Properties predicted by machine learning for materials that may not exist (not simulated directly).

LiAlSi3C4 (P63mc), (10-10) surface, from the bulk band edges | ML-HSE | ionisation energy 5.05 eV
Pt (100)/monolayer antimonene | ML-r2SCAN+rVV10 with HSE06 band edges (remark: this method failed a lab check) | n-SBH 0.99 eV